Learned estimates of DFT results

Within ML-r2SCAN and PBEsol+U, ZnCrIn₂AsS₇ (P3) is found to have an ε(0) of 16.0.
Y₁₆Bi₁₅CuO₄₈ (P1) was studied in ML-DFT (r2SCAN), where its ε(0) equals 24.2.
An isolated Sb solute atom in scandium (Sc) (P6₃/mmc) was studied in ML-DFT (r2SCAN), where its E_sol relative to the pure solute element equals -2.09 eV.
Rb₂(N₃)I (Pmn2₁) was studied in ML-r2SCAN+rVV10, where its CBM effective mass equals 0.85 m_0.
Within ML-DFT (r2SCAN), BaCaAgF₅ (Pmmn) is found to have an estimated band gap of 2.98 eV.
A dilute Cr solute in Ti (P63/mmc) was studied in ML-DFT (r2SCAN), where its E_sol relative to the pure solute element equals 0.58 eV.
a (103)-oriented TmNi₂Sn₂ surface (I4/mmm) was studied in an ML model of the study of adsorption in HSE06+D4 (starting from r2SCAN's structures), where its H* adsorption energy ΔE_ads (hybrid DFT, HSE06+D4) equals -0.27 eV.
CsRbTe2 (Pmc21) was studied in ML-r2SCAN+rVV10, where its CBM effective mass equals 0.62 m_0.
K₆O₂BrCl (Cmmm) was studied in ML-r2SCAN+rVV10, where its formation enthalpy equals -1.55 eV per atom.
a BaGeF₆(112̄0) (R3̄m)/CaSO₄(100) (Cmcm) stack was studied in ML-r2SCAN+rVV10 with HSE06 band edges, where its Ev(BaGeF₆) - Ev(CaSO₄) equals -1.92 eV.
Within ML-r2SCAN+rVV10, InF₄ (C2/m) is found to have an estimated band gap of 3.81 eV.
Within ML-r2SCAN+rVV10, bilayer MnSe (remark: this method failed a lab check) is found to have a reversible work of separation per unit interface area of 0.350 J/m2.
a-AgGeTeSe (atomic ratio Ag:Ge:Te:Se = 27:12:27:34) was studied in ML-r2SCAN with HSE06's shift (remark: a learned potential made the glass; this method failed a lab check), where its estimated Eg (Tauc) equals 0.62 eV.
Sr₅Zn₅InPd (C2/m) was studied in ML-DFT (r2SCAN), where its formation enthalpy equals -0.33 eV per atom.
C₂₄H₂₄CoN₆O₄ (P1̄) was studied in ML-r2SCAN+rVV10, where its CBM effective mass equals 10.8 m_0.
a-AsTeSe (atomic ratio As:Te:Se = 10:67:23) was studied in ML-hybrid DFT (HSE06) (remark: a learned potential made the glass), where its estimated band gap excluding tail states equals 1.26 eV.
Within ML-DFT (r2SCAN), K₂Cu₂ThTe₄ (Cmmm) is found to have a formation enthalpy of -1.01 eV per atom.
Within ML-r2SCAN+rVV10, a (100)-oriented Al₂Te surface (Pmmn) is found to have a WF of 4.26 eV.
a Co(101̄0) contact to single-layer α-In₂Se₃ (octahedral In down) was studied in ML-r2SCAN+rVV10 with HSE06 band edges (remark: this method failed a lab check), where its Schottky barrier Φn equals -0.16 eV.
Within ML-r2SCAN+rVV10, Mn₃FeB₃Ru₂ (Fmmm) is found to have a formation enthalpy of -0.28 eV per atom.
Within ML-r2SCAN+rVV10, a (102)-oriented AgBiIn₂Te₄ surface (I4̄2m) is found to have a surface energy γ of 0.30 J/m2.
Within ML-r2SCAN with HSE06's shift, amorphous La78Mg22 oxynitride with 13% N (remark: a learned potential made the glass; this method failed a lab check) is found to have an estimated Eg (Tauc) of 3.23 eV.
BaNbTeO6 (P-31c) was studied in ML-DFT (r2SCAN), where its rigidity modulus equals 30.9 GPa.
Ti3Co2Si8Mo (C222) was studied in ML-DFT (r2SCAN), where its rigidity modulus equals 129 GPa.
Within ML-DFT (r2SCAN), a HfOs contact on Si(100), with segregated Ca is found to have an interface energy per unit area of 0.86 J/m2.
Au(111)/rock salt-structured KBr(110) was studied in ML-r2SCAN+rVV10 with HSE06 band edges, where its Schottky barrier Φn equals 3.06 eV.
Within ML-r2SCAN with HSE06 band edges, Ba replacing K in potassium hydride (KH) (Fm3̄m) (remark: further charges may be stable) is found to have a (+/0) thermodynamic transition level above the valence band edge of 4.13 eV.
a crystalline NiW gate electrode on a-HfO₂, with 2 O/nm² at the interface was studied in ML-DFT (r2SCAN) (remark: a learned potential made the glass; this method failed a lab check), where its effective gate work function φm,eff equals 4.36 eV.
Within ML-r2SCAN+rVV10 with HSE06 band edges, S vacancy in Sn2SeS3 (P-6m2) (remark: further charges may be stable) is found to have a (0/-) thermodynamic transition level above the valence band edge of 1.55 eV.
Within ML-r2SCAN+rVV10, H₅C₈N₂O₃ (Pc) is found to have a CBM effective mass of 6.5 m_0.
Within ML-r2SCAN+rVV10, a GdAlO₃(100) (Pnma)/TiAlN₂(001) (P4/mmm) [rock salt (100)] junction (remark: this method failed a lab check) is found to have a work of separation (WoS) of 2.19 J/m2.
a-Hf₂₈.₇Ta₂.₃Si₂O₆₇.₁ was studied in ML-r2SCAN+rVV10 (remark: a learned potential made the glass), where its ΔEf equals -3.64 eV per atom.